# Neural-network predictions for real and hypothetical materials (not first-principles results)

Compound  Symmetry  Functional  Largest longitudinal d [pC/N]
Y3ScO6  #36  ML-r²SCAN  3.0
SiGeS4  #112  ML-r2SCAN+rVV10 and r2SCAN  1.4
H2InAlTeS3  #1  ML-r²SCAN  10.5
strontium pentafluoroaluminate (SrAlF5)  #19  ML-r²SCAN  1.6
SrAu2Cl8  I422  ML-r²SCAN  0.5
Mg4TeS3  #25  ML-r2SCAN+rVV10 and r2SCAN  6.1
MgCdS2  P3m1  ML-r2SCAN+rVV10 and r2SCAN  10.3
CaGeO2Se  #99  ML-r²SCAN  8.2
Ba3CaMg2Si4O14  #8  ML-r²SCAN  1.6
Zn16CdGa9Ag9S35  #8  ML-r2SCAN+rVV10 and r2SCAN  3.3
SrCa2In6O12  #174  ML-r²SCAN  1.9
LiMgPN4  #7  ML-r²SCAN  7.2
tungsten sulfide selenide (WSeS)  #186  ML-r2SCAN+rVV10 and r2SCAN  1.5
MgCd3Te4  #160  ML-r2SCAN+rVV10 and r2SCAN  3.4
Fr3Ba3TaGe6O17  Pc  ML-r²SCAN  5.5
CaLaF5  #4  ML-r²SCAN  11.2
YSc(PO4)2  #119  ML-r²SCAN  1.4
SrAl4Se7  #31  ML-r²SCAN  9.6
Zn2TeS  #8  ML-r2SCAN+rVV10 and r2SCAN  0.6
Sr6Mn5O15  #155  ML-r2SCAN+U and HSE06  1.3
NaSr4SbO7  P63mc  ML-r²SCAN  4.2
SrIn2Nb2O9  #36  ML-r2SCAN+rVV10 and r2SCAN  27.1
Ag2CdZn3Al2Se8  #1  ML-r²SCAN  3.0
HfPtGe  #216  ML-r²SCAN  0.9
RbK3ZnSb2  P21  ML-r2SCAN+rVV10 and r2SCAN  7.1
NaZn4SbO7  P63mc  ML-r²SCAN  6.9
Sm3CoAlS7  #25  ML-r²SCAN  14.0
MoOS  R3m  ML-r2SCAN+rVV10 and r2SCAN  7.1
Ba3Ca9Al4O16F4  #89  ML-r²SCAN  0.1
RhPSe  #198  ML-r²SCAN  1.0
AgBiHg2F8  I422  ML-r2SCAN and HSE06  2.2
BaMg3Si4O12  #5  ML-r²SCAN  2.9